Machine-learning estimates, not calculations

* rutile GeO₂, Lu_Ge–F_O pair: ML-predicted HSE complex binding energy for (F_O-Lu_Ge)⁰ formed from F_O⁺¹ + Lu_Ge⁻¹ (positive means attraction) 0.86 eV
* 4H-SiC, Liᵢ–Sc_Si pair: surrogate HSE complex binding energy for neutral defects (positive means attraction) 3.66 eV
* rutile (TiO₂), Kᵢ–Beᵢ pair: ML-estimated HSE complex binding energy for neutral defects (positive means attraction) -0.05 eV
* polar orthorhombic HfO₂ in Pca2₁, #29, Sn_Hf–B_Hf pair: ML-estimated HSE complex binding energy for Fermi level at the host's own trapped hole's level (positive means attraction) 0.45 eV
* zinc-blende ZnS in F-43m, Ba on Zn's site next to Sn on Zn's site: estimated HSE complex binding energy for neutral defects (positive means attraction) 0.14 eV
* bixbyite In₂O₃ in Ia-3, #206, Niᵢ–Mg_In pair: estimated HSE complex binding energy for neutral defects (positive means attraction) 2.57 eV
* h-BN in P63/mmc, As on N's site next to interstitial Li: estimated HSE complex binding energy for (As_N-Liᵢ)⁺¹ formed from As_N⁰ + Liᵢ⁺¹ (positive means attraction) 0.37 eV
* alpha-Al₂O₃ in R-3c, #167, Fᵢ–Zr_Al pair: surrogate HSE complex binding energy for (Zr_Al-Fᵢ)⁻² formed from Zr_Al⁻¹ + Fᵢ⁻¹ (positive means attraction) 0.41 eV
* tetragonal SnO, Y_Sn–S_O pair: ML-HSE complex binding energy for neutral defects (positive means attraction) -0.05 eV
* B4 ZnO, Cᵢ–Nb_Zn pair: ML-predicted HSE complex binding energy for neutral defects (positive means attraction) 0.72 eV
* wurtzite GaN, Mn_Ga–As_Ga pair: ML-HSE complex binding energy for (As_Ga-Mn_Ga)⁰ formed from As_Ga⁺¹ + Mn_Ga⁻¹ (positive means attraction) 0.8 eV
* rutile SnO₂, Zn_Sn–Be_Sn pair: ML-predicted HSE complex binding energy for (Be_Sn-Zn_Sn)⁻¹ formed from Be_Sn⁰ + Zn_Sn⁻¹ (positive means attraction) 1.41 eV
* molybdenite (MoS₂) in P6₃/mmc, #194, Cᵢ–Ga_Mo pair: surrogate HSE complex binding energy for neutral defects (positive means attraction) 2.98 eV
* wurtzite AlN, V_N–As_N pair: surrogate HSE complex binding energy for (As_N-V_N)⁻¹ formed from As_N⁰ + V_N⁻¹ (positive means attraction) 1.26 eV
* MgO in Fm-3m, #225, Ti_Mg–Fe_Mg pair: estimated HSE complex binding energy for (Fe_Mg-Ti_Mg)⁺² formed from Fe_Mg⁺¹ + Ti_Mg⁺¹ (positive means attraction) -0.13 eV
* diamond cubic Si in Fd-3m, #227, Beᵢ–Zn_Si pair: estimated HSE complex binding energy for p-type limit, E_F = E_v (positive means attraction) 1.35 eV
* hafnon (HfSiO₄), complex formed by interstitial vanadium and a silver-for-silicon substitution: ML-predicted HSE complex binding energy for (Ag_Si-vanadiumᵢ)⁺² formed from Ag_Si⁻¹ + vanadiumᵢ⁺³ (positive means attraction) 2.48 eV
* zinc blende ZnSe, V_Zn–Sc_Zn pair: surrogate HSE complex binding energy for (Sc_Zn-V_Zn)⁻¹ formed from Sc_Zn⁺¹ + V_Zn⁻² (positive means attraction) 0.87 eV
* α-quartz SiO2 in P3221, S on O's site next to Sc on Si's site: ML-HSE complex binding energy for (S_O-Sc_Si)⁰ formed from S_O⁺¹ + Sc_Si⁻¹ (positive means attraction) 2.05 eV
* C in Fd-3m, #227, Feᵢ–Crᵢ pair: ML-predicted HSE complex binding energy for (Crᵢ-Feᵢ)⁺³ formed from Crᵢ⁺² + Feᵢ⁺¹ (positive means attraction) -0.91 eV
* InGaZnO4 in P2/m, Si on Ga's site next to a vacancy of Ga, an ordered alloy: surrogate HSE complex binding energy for (Si_Ga-V_Ga)⁻² formed from Si_Ga⁺¹ + V_Ga⁻³ (positive means attraction) 1.39 eV
* zinc-blende GaAs in F-43m, Ti on Ga's site next to Y on Ga's site: ML-estimated HSE complex binding energy for (Ti_Ga-Y_Ga)⁰ formed from Ti_Ga⁰ + Y_Ga⁰ (positive means attraction) 0.06 eV
* beta-Ga₂O₃, K_Ga–Ge_Ga pair: ML-HSE complex binding energy for n-type limit, E_F = E_c (positive means attraction) 0.95 eV
* HfZrO4 in Pc, Be on Zr's site next to interstitial Co, an ordered alloy: estimated HSE complex binding energy for (Be_Zr-Coᵢ)⁺² formed from Be_Zr⁻¹ + Coᵢ⁺³ (positive means attraction) 2.83 eV